Estimated by a model fitted to DFT

Ru4Si3 (001) (Pnma)/FeNi (001) (P4/mmm)
functional: surrogate r2SCAN+rVV10
ideal work of separation (W_sep): 4.34 J/m^2

P4/mmm Ba2Nb5O9(001) on Pmc21 ScAlN2(110) [wurtzite (10-10)]
functional: surrogate r2SCAN+rVV10
remark: this method failed a lab check: work of separation
ideal work of separation (W_sep): 1.65 J/m^2